Properties predicted by machine learning (not first-principles results).

cubic LaAlO3(100) grown on trigonal SiO2(01-11), fit 2 by ML-r2SCAN+rVV10 with HSE06 band edges → valence offset (film less substrate) 1.5 eV
cubic GaAs(110) grown on tetragonal BiOF(001) by ML-r2SCAN+rVV10 with HSE06 band edges → valence offset (film less substrate) 3.6 eV
tetragonal Bi2O2Se(112) grown on cubic Li2Se(110) by ML-r2SCAN+rVV10 with HSE06 band edges → valence offset (film less substrate) 0.0 eV
tetragonal ScVO4(101) grown on hexagonal CaP(10-10) by ML-r2SCAN+rVV10 with HSE06 band edges → valence offset (film less substrate) -3.9 eV
tetragonal Ba4Sb2O(001) grown on trigonal Se(10-10) by ML-r2SCAN+rVV10 with HSE06 band edges → valence offset (film less substrate) 0.8 eV
F-43m LiZnN(110) on I-42d CuInSe2(110) by ML-r2SCAN+rVV10 with HSE06 band edges → valence offset (film less substrate) -0.3 eV
tetragonal BaAu2O4(100) grown on orthorhombic ZnSiN2(100) by ML-r2SCAN+rVV10 with HSE06 band edges → valence offset (film less substrate) -0.1 eV
TiO2(112) [I4_1/amd] grown on pyrite-type RuSe2(100) by ML-r2SCAN+rVV10 with HSE06 band edges → valence offset (film less substrate) -2.2 eV
orthorhombic CsS(011) grown on half-Heusler YPtSb(110) by ML-r2SCAN+rVV10 with HSE06 band edges → valence offset (film less substrate) -2.2 eV
cubic Cu3VS4(110) grown on cubic Ge(110) by ML-r2SCAN+rVV10 with HSE06 band edges → valence offset (film less substrate) -1.1 eV
cubic PbTe(111) grown on orthorhombic SrN6(113) by ML-r2SCAN+rVV10 with HSE06 band edges → valence offset (film less substrate) 2.6 eV
benitoite-type BaTiSi3O9(0001) grown on zircon-type HfSiO4(110) by ML-r2SCAN+rVV10 with HSE06 band edges → valence offset (film less substrate) 1.2 eV